Surrogate-model predictions

Q: What does surrogate r2SCAN give for Pt on interstitial sites in charge state +1 in GeO2 (α-quartz)?
A: The activation energy for migration is 0.65 eV.

Task: estimate the ML-HSE06 result for hydrogen hopping via vacancies in Si (space group Fd-3m) (diamond-cubic, on Si's site, paired with a vacancy of Si, charge 0).
Answer: activation energy for migration 1.85 eV

Q: What does ML-r2SCAN give for Ti-site Be with an adjacent Ti vacancy in Ti (hcp)?
A: The migration barrier is 0.93 eV.

Task: estimate the estimated r2SCAN result for Pd_i^+1 in HfSiO4 (zircon-type).
Answer: hopping barrier for long-range diffusion 0.5 eV

Task: estimate the estimated HSE06 result for mobile interstitial Y, q = +3 in wurtzite GaN.
Answer: migration barrier 1.62 eV

Task: estimate the estimated r2SCAN result for Ti-site Ca with an adjacent Ti vacancy in charge state -6 in TiO2 (rutile).
Answer: hopping barrier for long-range diffusion 1.9 eV

Q: What does ML-estimated HSE06 give for interstitially diffusing N in the +3 charge state in polar orthorhombic HfO2?
A: The hopping barrier for long-range diffusion is 1 eV.

Task: estimate the ML-r2SCAN result for substitutional Ge on the Au sublattice diffusing with a Au vacancy in Au (fcc).
Answer: migration barrier 0.3 eV

Q: What does ML-predicted HSE06 give for the Ta interstitial [+5] in rhombohedral YOF?
A: The long-range migration barrier is 2.62 eV.

Task: estimate the ML-estimated r2SCAN result for interstitial Au atoms carrying total charge 0 in bulk hexagonal BN.
Answer: migration energy 0.25 eV

Task: estimate the ML-predicted r2SCAN result for interstitial Cu in the +2 charge state in Y2O3 (bixbyite).
Answer: activation energy for migration 0.87 eV

Task: estimate the ML-r2SCAN result for the Ge_Si–V_Si complex in NiSi (space group Pnma) (orthorhombic).
Answer: migration enthalpy 1.69 eV